Na3ZrMgGa11 in P4mm by ML-DFT (r2SCAN) => shear modulus 26.2 GPa
intermetallic Pt3Hf2 in P63/mmc, hexagonal, (0001)-oriented surface by an ML model of the study of adsorption in HSE06 (starting from r2SCAN's structures) => adsorption energy of CO by HSE06 -1.30 eV